Pb3SeI3Cl in P21/m, #11 | ML-r²SCAN+rVV10 and r²SCAN | electron polaron mass: 0.7 m_e
Ca2CdSb2 in Cmc21 | ML-r²SCAN+rVV10 and r²SCAN | electron polaron mass: 0.38 m_e
Sc2Te3 in R-3m | ML-DFT (r2SCAN) | electron polaron mass: 0.8 m_e
BaLaCuTeSe2 in Cmcm, #63 | ML-r²SCAN+rVV10 and r²SCAN | electron polaron mass: 1.0 m_e
KZnP3O9 in P-6c2, #188 | ML-DFT (r2SCAN) | electron polaron mass: 0.9 m_e
WMo3Se2S6 in P-6m2, #187 | ML-r²SCAN+rVV10 and r²SCAN | electron polaron mass: 0.6 m_e
RbFC2O2 in P-1, #2 | ML-DFT (r2SCAN) | electron polaron mass: 14 m_e
AuSBr in P21/c, #14 | ML-r²SCAN+rVV10 and r²SCAN | electron polaron mass: 0.8 m_e
Na16Nb2ON8 in R-3, #148 | ML-DFT (r2SCAN) | electron polaron mass: 0.6 m_e
Sc2AgGaS5 in Cmc21, #36 | ML-DFT (r2SCAN) | electron polaron mass: 1.5 m_e
Mg4Ti3Hg2O12 in P-1 | ML-DFT (r2SCAN) | electron polaron mass: 1.6 m_e
LuCuO2 in R-3m, #166 | ML-DFT (r2SCAN) | electron polaron mass: 0.8 m_e
Be2SnGeP4 in I-4, #82 | ML-DFT (r2SCAN) | electron polaron mass: 0.37 m_e
Ag2HgSnTeS3 in Cm, #8 | ML-r²SCAN+rVV10 and r²SCAN | electron polaron mass: 0.08 m_e
YCuSe2 in P-421m, #113 | ML-DFT (r2SCAN) | electron polaron mass: 0.5 m_e
LiHoW3O8 in P3m1 | ML-r²SCAN+U | electron polaron mass: 8 m_e